Surrogate-model predictions for known or invented materials:

When NiCo3UGd2Ge7 (space group R-3) is calculated with ML-DFT-r2SCAN, the CIE 1976 lightness is 75.1.
When Cu2ScZr (space group P4/mmm) is calculated with ML-DFT-r2SCAN, the CIE 1976 lightness is 72.3.